Estimates for ideal, clean interfaces

According to ML-r2SCAN+rVV10, LaPb₃(110) (Pm3̄m) on Pt(111) (Fm3̄m) has an ideal work of separation (W_sep) of 3.04 J/m2.
At the ML-r2SCAN+rVV10 level, SrS(100) (Fm3̄m) on CuInTe₂(001) (I4̄2d) shows an ideal work of separation (W_sep) of 0.38 J/m2.